Surrogate-model predictions

Compound	Functional	Remark	Work of separation [J/m²]
rock-salt MgO(100) deposited on orthorhombic Sr3P4(010)	ML-estimated r²SCAN+rVV10	-	0.45
orthorhombic Zn2SnO4(101) [spinel (111)] deposited on orthorhombic AlGaN2(010) [wurtzite (10-10)]	ML-estimated r²SCAN+rVV10	-	2.17
tetragonal CoSn2(100) deposited on B2 TbMg(100)	ML-estimated r²SCAN+rVV10	-	2.63
rock-salt MgO(100) deposited on orthorhombic Ag2GeS3(110)	ML-estimated r²SCAN+rVV10	-	0.58
cubic CoSi2(110) deposited on cubic ScB12(110)	ML-estimated r²SCAN+rVV10	-	4.06
trigonal SrMg2Sb2(0001) deposited on trigonal SnS2(0001)	ML-estimated r²SCAN+rVV10	-	0.44
tetragonal ZnSiAs2(110) deposited on cubic RbCl(100)	ML-estimated r²SCAN+rVV10	-	0.2
hexagonal SrPd5(10-10) deposited on orthorhombic ZrSi(001)	ML-estimated r²SCAN+rVV10	-	4.07
hexagonal NbN(10-11) deposited on orthorhombic CoGe2(201)	ML-estimated r²SCAN+rVV10	-	3.42
fcc Al(111) deposited on trigonal Rb2PtC2(10-10)	ML-estimated r²SCAN+rVV10	this method failed a lab check: work of separation	0.38
tetragonal SrHBr(001) deposited on hexagonal MoSe2(0001)	ML-estimated r²SCAN+rVV10	-	0.22
tetragonal TiAl3(112) deposited on cubic YB12(110)	ML-estimated r²SCAN+rVV10	-	3.7
MAX-phase Zr2InN(0001) deposited on hexagonal CaAgAs(10-10)	ML-estimated r²SCAN+rVV10	this method failed a lab check: work of separation	2.87
tetragonal V3B2(100) deposited on orthorhombic PtGe2(110)	ML-estimated r²SCAN+rVV10	-	3.59
MgB-terminated MgB2(10−14)–Ni(111) interface	ML-estimated r²SCAN+rVV10	this method has passed no lab check, and failed one on pairs that react	3.34
WC-type ZrTe(11-20) deposited on orthorhombic YF3(101)	ML-estimated r²SCAN+rVV10	this method failed a lab check: work of separation	0.61